Estimated by a model fitted to DFT

| crystal | symmetry | case | functional | result |
|---|---|---|---|---|
| monoclinic Ga2O3 | - | Cu_Ga-Zn_Ga pair | estimated HSE06 | binding energy (positive if they attract) (Cu_Ga(0) + Zn_Ga(0) → Cu_Ga–Zn_Ga(0)) 0.55 eV |
| α-quartz SiO2 | - | Li_Si-S_O pair | estimated HSE06 | binding energy of the pair in charge state +1 6.05 eV |
| monoclinic HfO2 | - | extra, interstitial lithium atom paired with a Ni_i interstitial | surrogate HSE06 | binding energy associated with Li_i(+1) + Ni_i(-1) → Li_i–Ni_i(0) 0.55 eV |
| C | Fd-3m | single K interstitial and one Be atom in an interstitial position on neighbouring sites | ML-estimated HSE06 | binding energy (positive if they attract) (Be_i(+1) + K_i(+1) → Be_i–K_i(+2)) -0.75 eV |